These calculated values have been blurred a little, so none is exact

According to approximate HSE06, Al on Hf's site next to Sr on Hf's site in HfO2 (Pca21) (remark: the host may rearrange around Al_Hf–Sr_Hf(0)) has a pairing energy (isolated defects minus complex) for neutral pair from neutral constituents of 1.27 eV.
According to approximate HSE06, the ($\mathrm{B_{Si}}$ + $\mathrm{H_{i}}$) complex in zinc-blende SiC has a pairing energy (isolated defects minus complex) for neutral pair from neutral constituents of 4.69 eV.